These notes report only estimates from a machine-learned model of what the named methods would give, not calculations or measurements. Some random noise has been added.

The table lists the surrogate r2SCAN segregation energy (final minus initial energy as the dopant leaves the semiconductor interior for the best interface site) for the Ag_i defect where ZrSi2 meets Ge(001) (remark: an idealized interface) as -2.34 eV.
Surrogate HSE06 puts the defect-pair binding energy (all species neutral, positive for attraction) for CdTe (F-43m) containing a single N interstitial and Br at a site normally held by Te as nearest neighbours at 1.07 eV.
For the relaxed work of separation (cost per unit area of detaching the film, with the impurity on the more favourable face) for the interface between Cu(111) and LiF(110) (rock salt structure) containing 7.2 atoms of C per square nanometre (remark: not checked against measurements), the surrogate r2SCAN value is 0.1 J/m2.
The surrogate HSE06 result for the pairwise binding energy of Se occupying one O site and a single Sn atom replacing In on neighbouring sites in bixbyite In2O3 (remark: all defects neutral) is -0.1 eV.
In the case of the Se3SV complex in silicon, the full dissociation energy (cost of separating the cluster into a vacancy and individual dopants, all neutral) from surrogate HSE06 is 10.8 eV.
The surrogate r2SCAN data give the work of separation (relaxed separated slabs minus the joined interface, per unit area, with the impurity on its preferred side) for YF3(010) (β-YF3 structure) covered first with 8.1 S atoms per square nanometre and then with TiAl(101) (remark: not checked against measurements) as 0.0 J/m2.
In the case of F at an interstitial site at the interface of Sr (fcc) on Si(110) (remark: an idealized interface), the segregation energy (best interface site versus semiconductor bulk, negative values favour pile-up) from surrogate r2SCAN is about -4.3 eV.
In the case of SiO2 (P3221) containing the Pd_i defect and the Hf interstitial as nearest neighbours (remark: all defects neutral), the defect-defect binding energy from surrogate HSE06 is 3.2 eV.
Density functional theory with surrogate HSE06 puts the pair binding strength (energy by which the neutral pair lies below its separate neutral constituents) for a defect pair in germanium with one vanadium atom in an interstitial position next to interstitial Al at about 1.5 eV.
The impurity-modified work of separation that surrogate r2SCAN assigns to Au(111) in contact with rutile-type SnO2(110) across an interface containing Si at an areal density of 9.3 nm^-2 (remark: not checked against measurements) is 1.7 J/m2.
Surrogate HSE06 puts the defect-pair binding energy (all species neutral, positive for attraction) for interstitial Ni adjacent to the O monovacancy in Al2O3 (C2/m) at 3.73 eV.
